Learned estimates of DFT results for known or invented materials:

With ML-r2SCAN+rVV10, we obtain for Im-3m Nb(110) on C2/c BiO2(100) (remark: this method failed a lab check) a work of interfacial separation of 4.85 J m-2. Calculations on Rb2HgO2 (001) covered by Au (110) with ML-r2SCAN+rVV10 (remark: this method failed a lab check) yield a work of interfacial separation of 0.47 J m-2. With ML-r2SCAN+rVV10, we obtain for polar orthorhombic ZrO2 (100) covered by NaH (100) (remark: this method failed a lab check) a work of interfacial separation of 0.98 J m-2. Calculations on PtSi (100) covered by Pt (111) with ML-r2SCAN+rVV10 (remark: this method failed a lab check) yield a work of interfacial separation of 3.96 J m-2. With ML-r2SCAN+rVV10, we obtain for YPt3 (111) covered by Ho2O3 (110) (remark: this method failed a lab check) a work of interfacial separation of 1.86 J m-2. Calculations on ZnIn2Te4 (100) covered by Li (100) with ML-r2SCAN+rVV10 (remark: this method failed a lab check) yield a work of interfacial separation of 1.50 J m-2. Calculations on P42/mnm TiO2(100) on R-3m Ca2AsI(10-14) with ML-r2SCAN+rVV10 (remark: this method failed a lab check) yield a work of interfacial separation of 0.83 J m-2. Calculations on F-43m InP(111)B on Fm-3m Cu(111) with ML-r2SCAN+rVV10 (remark: this method failed a lab check) yield a work of interfacial separation of 2.08 J m-2. With ML-r2SCAN+rVV10, we obtain for TlCl (110) covered by ZnSe (100), coincidence cell 3 (remark: this method failed a lab check) a work of interfacial separation of 0.55 J m-2. Calculations on CoO (100) covered by Co2MnSi (110) with ML-r2SCAN+rVV10 (remark: this method failed a lab check) yield a work of interfacial separation of 1.95 J m-2. With ML-r2SCAN+rVV10, we obtain for MoN (10-10) covered by Zn (0001) (remark: this method failed a lab check) a work of interfacial separation of 1.82 J m-2. Calculations on RbLuO2 (10-14) covered by HfH2 (101) with ML-r2SCAN+rVV10 (remark: this method failed a lab check) yield a work of interfacial separation of 0.90 J m-2. Calculations on NaCl (100) covered by CuSe2 (010) with ML-r2SCAN+rVV10 (remark: this method failed a lab check) yield a work of interfacial separation of 0.24 J m-2. Calculations on NdPO4 (001) covered by Ba3P2O8 (0001) with ML-r2SCAN+rVV10 (remark: this method failed a lab check) yield a work of interfacial separation of 0.66 J m-2. With ML-r2SCAN+rVV10, we obtain for Zr3GeO8 (103) covered by Rb2S (111) (remark: this method failed a lab check) a work of interfacial separation of 0.92 J m-2. With ML-r2SCAN+rVV10, we obtain for CaHCl (001) covered by monoclinic MoO2 (10-1) (remark: this method failed a lab check) a work of interfacial separation of 0.32 J m-2. Calculations on ZrN (100) covered by NaHoS2 (10-14) with ML-r2SCAN+rVV10 (remark: this method failed a lab check) yield a work of interfacial separation of 1.06 J m-2. Calculations on hexagonal MoTe2 (0001) covered by ZrB2 (0001) with ML-r2SCAN+rVV10 (remark: this method failed a lab check) yield a work of interfacial separation of 1.85 J m-2. Calculations on Ba3Nb2O8 (0001) covered by TaAs (001) with ML-r2SCAN+rVV10 (remark: this method failed a lab check) yield a work of interfacial separation of 1.22 J m-2. Calculations on Im-3m Ta(100) on I41/a CaZnF4(112) with ML-r2SCAN+rVV10 (remark: this method failed a lab check) yield a work of interfacial separation of 1.63 J m-2. Calculations on As2Te3 (001) covered by ScSb (100) with ML-r2SCAN+rVV10 (remark: this method failed a lab check) yield a work of interfacial separation of 0.49 J m-2. With ML-r2SCAN+rVV10, we obtain for SrTiO3 (100) covered by Ni3Si (110) (remark: this method failed a lab check) a work of interfacial separation of 2.29 J m-2. Calculations on orthorhombic MgTiO3 (001) covered by PrNbO4 (010) with ML-r2SCAN+rVV10 (remark: this method failed a lab check) yield a work of interfacial separation of 1.51 J m-2. With ML-r2SCAN+rVV10, we obtain for SrGeO3 (10-1) covered by GaP (111)B (remark: this method failed a lab check) a work of interfacial separation of 0.83 J m-2.